{"formula": "Ac3C4", "sg": "Cmmm", "case": "(110) surface", "xc": "ML-r2SCAN meta-GGA", "Cl adsorption energy (r2SCAN) [eV]": -3.07}
{"formula": "TaPd3Au4", "sg": "P4mm", "xc": "ML-r2SCAN meta-GGA", "K_0 [GPa]": 180}
{"formula": "Hf4Cu3Ta4", "sg": "Immm", "case": "neutral copper-site vacancy (VCu), Cu-rich", "xc": "ML-r2SCAN meta-GGA", "formation energy [eV]": 1.69}
{"formula": "interface between Ta3Mg and a-ZrO2", "xc": "ML-r2SCAN meta-GGA", "remark": "a learned potential made the glass", "unrelaxed W_sep [J/m^2]": 2.51}